Machine-learning estimates for materials that may not exist.

SrZr(AsO₄)₂ [Ima2] was studied in ML-r2SCAN (remark: without LO-TO splitting), where its top optical phonon equals 943 cm⁻¹. DyMn₁₁Ge₂B₈ [Pbam] was studied in ML-r2SCAN (remark: without LO-TO splitting), where its top optical phonon equals 722 cm⁻¹. Within ML-r2SCAN+U, Cd₈Zn₈OSe₇S₈ [P1] (remark: without LO-TO splitting) is found to have a top optical phonon of 372 cm⁻¹. Within ML-r2SCAN, Lu3NbO7 [Cm] (remark: without LO-TO splitting) is found to have a top optical phonon of 834 cm⁻¹. yttrium orthophosphate [P2₁/c] was studied in ML-r2SCAN (remark: without LO-TO splitting), where its top optical phonon equals 1133 cm⁻¹. PtGeTeO₆ [P-31c] was studied in ML-r2SCAN+U (remark: without LO-TO splitting), where its top optical phonon equals 692 cm⁻¹. Within ML-r2SCAN, ScPdGa₂ [Cmcm] (remark: without LO-TO splitting) is found to have a top optical phonon of 244 cm⁻¹. Within ML-r2SCAN, Na3HfF7 [Cm] (remark: without LO-TO splitting) is found to have a top optical phonon of 580 cm⁻¹. Ag₂HgSiTe₂Se₂ [C2] was studied in ML-r2SCAN+rVV10 (remark: without LO-TO splitting), where its top optical phonon equals 410 cm⁻¹. Within ML-r2SCAN, CsTl(SeO₃)₂ [Pnma] (remark: without LO-TO splitting) is found to have a top optical phonon of 878 cm⁻¹. V₂WCr [I4/m] was studied in ML-r2SCAN (remark: without LO-TO splitting), where its top optical phonon equals 309 cm⁻¹. Within ML-r2SCAN+rVV10, K₃NbO₄ [P2/c] (remark: without LO-TO splitting) is found to have a top optical phonon of 752 cm⁻¹. LaBiTe [Pnma] was studied in ML-r2SCAN+rVV10 (remark: without LO-TO splitting), where its top optical phonon equals 144 cm⁻¹. Within ML-r2SCAN, BaHf3BrN5 [R3] (remark: without LO-TO splitting) is found to have a top optical phonon of 840 cm⁻¹. SnB₃O₆ [R3] was studied in ML-r2SCAN (remark: without LO-TO splitting), where its top optical phonon equals 1406 cm⁻¹. RaWTeO₅F₂ [P2₁/c] was studied in ML-r2SCAN (remark: without LO-TO splitting), where its top optical phonon equals 932 cm⁻¹.